Predictions of a model fitted to DFT for materials that may not exist

formula, symmetry, system, method, remark, result
CaAg2GeSe4, I222, "Ge on Se's site, in the growth that favours it most", ML-r2SCAN+rVV10 with HSE06 band edges, further charges may be stable, defect formation energy at mid-gap 1.54 eV
TiNiGe, F-43m, Bi on Ni's site, "an ML model of the study of a defect (r2SCAN, against HSE06's band edges)", further charges may be stable, mid-gap defect formation energy in the most favourable chemical-potential limit 2.95 eV